Estimates, from a fitted model

# ML-estimated θ_D [kelvin]; ML-estimated formation energy [eV atom⁻¹]; ML-estimated Vickers hardness [GPa]
SbRhIn3 [#65] = 201 -0.32 2.9
Ca2ScRhTi6 = 304 -0.18 3.4
CuIr2Te3.9S0.1 = 160 -0.27 3.0
ZrRu2Si2 = 419 -0.9 10
Rb3Nb2 = 95.5 0.30 0.58
INiSm = 180 -1.0 2.5
LiTaCl6 = 176 -1.7 1.2
Sr2Ca2Ir2OsO12 = 349 -2.1 7.2
PrAuSSeO = 204 -1.6 2.9
CsBiP2Se6 = 148 -0.47 1.4
Rh2Y3Ga = 247 -0.79 4.4
CdBiSe = 138 -0.37 1.0
CaBe13 = 1061 -0.07 11
Gd2Si4O11 = 478 -3.4 9
NdMn1.7Co0.3Si2 = 423 -0.61 6.6
LaEuBi = 163 -1.0 1.6